Estimates from a network trained on simulations (not calculations)

Formula  Theory  Energy per unit area to separate the interface into unrelaxed slabs [J/m2]
monolayer InSe on Zn(0001)  ML-r²SCAN+rVV10  0.35
bismuth oxyiodide monolayer in contact with osmium(0001)  ML-r²SCAN+rVV10  0.67
monolayer ZrNCl on Ni(111)  ML-r²SCAN+rVV10  0.39
monolayer ZrS3 on Cu3Au(111)  ML-r²SCAN+rVV10  1.08